Approximate values: calculated results with some random noise added.

Turning to interstitial Sn (Sn_{i}) diffusion in β-gallium oxide (C2/m, +4 charge state) (remark: r2SCAN's barrier changed by +0.36 eV from the smaller supercell to the larger, so it may not be converged in the cell's size; In r2SCAN a form with the displaced host atom further from the guest, or the host further rearranged, lies up to 0.5 eV below the lowest compact form), the approximate HSE06 E_m along [0 0 1] amounts to about 1.13 eV.
With exchange and correlation described by approximate r2SCAN+rVV10 with HSE06 band edges, the n-type SBH for ML ZrSe2 contacted by Bi (01-12) (remark: this method failed a lab check: a barrier's change between two contacts, against spectra) is 0.44 eV.
For the complex formed by Hf-site Y and an interstitial F atom in baddeleyite-type hafnium oxide (remark: Y_Hf–F_i can rearrange into a lower defect; F_i can rearrange into a lower defect), the approximate HSE06 binding energy E_b (energy cost of separating the pair) for Fermi level in the middle of the gap is about 0.2 eV.
Result for the complex formed by antisite Ga on the As sublattice and an interstitial Li atom in zinc-blende gallium arsenide, approximate HSE06 level, binding energy E_b (energy cost of separating the pair) for Ga_{As}^-1 + Li_{i}^+1 -> (Ga_{As}-Li_{i})^0: about 0.3 eV.
Entry for the interface of Al0.25Ga0.75As on GaAs(001): approximate r²SCAN VBO (Al0.25Ga0.75As − GaAs) = about -0.33 eV.
The approximate r2SCAN+rVV10 with HSE06 band edges data give the n-type SBH for orthorhombic TiB (001)/cubic ZnGa2O4 (100) (remark: this method failed a lab check: a barrier's change between two metals on one substrate) as 0.01 eV.
The approximate r2SCAN+rVV10 with HSE06 band edges data give the CBO (Mo0.5W0.5Te2 − ZrSeS) for Mo0.5W0.5Te2 on ZrSeS (remark: unreliable, as it has next to no gap) as 1.4 eV.
